Machine-learning estimates, not calculations

compound, system, functional, remark, distance of the +2/+1 level below the conduction band [eV]
2H-AlN, "complex of C substituting for N and an extra, interstitial Cl atom", ML-predicted HSE06, shallow levels aren't counted, 5.29